This document contains no calculations or measurements, only machine-learned estimates of what each named method would give. Some random noise has been added.

The estimated DFT-r2SCAN result for the bulk-to-interface transfer energy (dopant energy at the best interface site minus that in the semiconductor) of an extra copper atom between lattice sites at the plane of contact between ScGe (CrB type) and Ge(100) (remark: an idealized interface) is about -1.3 eV.
In the estimated DFT-r2SCAN description of Sc(0001) in contact with VB(101) across an interface containing 0.29 ML of fluorine (remark: not checked against measurements), the relaxed separation work (lower of the values for leaving the impurity on the film or on the substrate) is 3.1 J m-2.
Method: estimated DFT-HSE06; property: E$_{bind}$ (neutral pair from neutral constituents, positive if bound); structure: Ni on Al's site next to interstitial F in rhombohedral LaAlO3 (R-3c); value: 0.4 eV.
For the Ga(010)-on-4H-structured SiC(11-20) interface carrying 4.7 atoms of manganese per square nanometre (remark: not checked against measurements), the estimated DFT-r2SCAN relaxed separation energy per unit area is 2.2 J m-2.
Estimated DFT-r2SCAN relaxed separation energy per unit area for Au(111) bonded to Nb<sub>2</sub>O<sub>5</sub>(111) with chlorine at an areal density of 7.9 nm^-2 in between (remark: not checked against measurements): 0.0 J m-2.
The estimated DFT-r2SCAN interface segregation energy (referenced to the dopant inside the semiconductor, negative if the best interface site attracts it) for interstitial nickel at the interface that Si(111) forms with Au<sub>3</sub>Zn (remark: an idealized interface) is -0.8 eV.
With exchange and correlation described by estimated r²SCAN+rVV10, the relaxed separation work (lower of the values for leaving the impurity on the film or on the substrate) for an interface holding boron at a dose of 1.2e15 cm^-2 between Bi(0001) and ThO<sub>2</sub>(111) (remark: this method failed a lab check: a work of adhesion's change between two substrates) is about 0.8 J m-2.
In the estimated DFT-HSE06 description of a W interstitial neighboring a F interstitial in baddeleyite (ZrO2), the pair binding energy (isolated defects minus complex) for neutral pair from neutral constituents is about 4.4 eV.
With exchange and correlation described by estimated DFT-r2SCAN, the segregation energy (best interface site versus semiconductor bulk, negative values favour pile-up) for substitutional nitrogen on the Ge site at an interface site in the LaIr<sub>2</sub>/Ge(100) stack (remark: an idealized interface) is about -2.25 eV.
In this work, the work of separation (relaxed, with the impurity staying on whichever surface gives the lower energy) for the Pt(111)/tetragonal zirconia-structured HfO<sub>2</sub>(101) junction incorporating 1.3e15 chlorine atoms per square centimetre (remark: this method failed a lab check: a work of adhesion's change between two substrates) at the estimated r²SCAN+rVV10 level is about 0.5 J m-2.
Entry for the Be2C2V complex in diamond-cubic Ge (Fd-3m): estimated DFT-HSE06 full dissociation energy (cost of separating the cluster into a vacancy and individual dopants, all neutral) = 1.34 eV.
The entry for the Ta–Zn complex (Taᵢ–Znᵢ) in cubic ZnSe records the estimated DFT-HSE06 binding energy (neutral defects, positive means attraction) as 1.2 eV.
When Fe on a lattice site neighboring Nb on a lattice site in diamond-cubic germanium is treated with estimated DFT-HSE06, the binding energy (neutral pair from neutral constituents, positive = bound) is 2.20 eV.
Q: What is the estimated DFT-r2SCAN interface segregation energy for an interface between a-HfTiO<sub>4</sub> and Si(100) containing aluminum at an interstitial site (remark: an idealized interface; a learned potential made the glass)? A: about -4.0 eV.
With exchange and correlation described by estimated DFT-HSE06, the neutral binding energy (referenced to the two isolated neutral defects, positive if pairing is favoured) for monolayer WSe<sub>2</sub> containing a single platinum atom replacing W and gallium on the W sublattice as nearest neighbours is 1.6 eV.
For an overlayer of RuAl(110) on W-terminated WC(0001) with 4.1 atoms of nitrogen per square nanometre at the buried interface (remark: this method has passed no lab check, and failed one on pairs that react), the work of adhesion (energy per area to part the interface into relaxed surfaces, leaving the impurity where the energy is lower) expected from estimated r²SCAN+rVV10 is about 3.9 J m-2.
